Estimates for ideal, clean interfaces

With ML-estimated r2SCAN+rVV10, we obtain for Im-3m Ta(110) on R-3 SbI3(01-12) (remark: this method failed a lab check: work of separation) a work of separation of 2.4 J/m².
Calculations on I4/mmm TiAl3(001) on Pm-3m ErMg(111) with ML-estimated r2SCAN+rVV10 yield a work of separation of 2.66 J/m².